# Approximate values from a learned model for known or invented materials (not first-principles results)

crystalline TaTiN2 gate on amorphous HfO2, with 7 interfacial O atoms per nm²; ML-r2SCAN (remark: a learned potential made the glass; this method failed a lab check); effective work function 5.18 eV
Li2TaVSe4 [P-6m2], (10-12) surface; ML-RPBE; adsorption energy of OH by RPBE -1.17 eV
Ga2Cu2SiTe3Se5 [P21/c], Ga vacancy; ML-r2SCAN+rVV10 with HSE06 band edges (remark: further charges may be stable); transition level above valence band (0/-1) 0.31 eV
hexagonal Ti [P63/mmc, #194], isolated V solute atom; ML-r2SCAN; heat of solution from its element 0.46 eV
orthorhombic TlTiWO5F [Ima2, #46], at T = 300 K; ML-r2SCAN; isotopically pure lattice thermal conductivity 1.34 W/(m K)
Al2V2Fe3Mo3 [Imm2]; ML-r2SCAN; plasma frequency 2.50 eV
Mo2H4Rh6F9 [Amm2], (102) surface; an ML model of the study of adsorption in HSE06 (starting from r2SCAN's structures); adsorption energy of H by HSE06 -0.75 eV
monoclinic KAgCrCl6 (100) surface [C2, #5]; ML-r2SCAN+rVV10; ionization energy 7.05 eV
tetragonal SbNi15Al4 (115) surface [P4/mmm, #123]; ML-r2SCAN; adsorption energy of CH3 by r2SCAN 0.24 eV
monoclinic Sr2NdBiO6 (001) surface [C2/m, #12], from the bulk band edges; ML-r2SCAN (remark: 4f levels left out); ionization energy 4.51 eV
orthorhombic Ca2SnO4 (010) surface [Pnma, #62]; ML-r2SCAN; ionization energy 5.26 eV
tetragonal Sc2PdMg8 (113) surface [P4/mmm, #123]; ML-r2SCAN; surface energy 1.03 J/m2
a-Al-B-Y-O (cation ratio Al:B:Y = 83:13:4); ML-r2SCAN+rVV10 (remark: a learned potential made the glass); formation energy -3.16 eV/atom
rhombohedral Bi(01-15) on top of rhombohedral MnTiO3(01-12); ML-r2SCAN+rVV10 (remark: this method failed a lab check); work of separation 0.49 J/m²
hexagonal Ca2Cu6Sn3 [P-62m, #189]; ML-r2SCAN; formation energy -0.20 eV/atom
tetragonal Sc2MnRh5B2 [P4/mbm, #127], neutral missing Rh atom (V_Rh), Rh-rich conditions; ML-r2SCAN; formation energy 2.33 eV